Output of a DFT surrogate for possibly hypothetical materials:

Crystal, Method, Equilibrium interface separation deq [Å]
CrB-type TaB(111) with a Ta(110) overlayer, ML-r²SCAN+rVV10, 1.8